Estimated by a model fitted to DFT

When an oxygen monovacancy adjacent to the vanadium interstitial in theta-Al$_2$O$_3$ is calculated with ML-estimated HSE06 (remark: shallow levels aren't counted), the acceptor level (−/0) above E$_v$ is 5.95 eV.
When C on O's site next to Cu on Sn's site in rutile SnO2 (P42/mnm) is calculated with ML-predicted HSE06 (remark: shallow levels aren't counted), the transition level (3+/5+) above E$_v$ is 0.8 eV.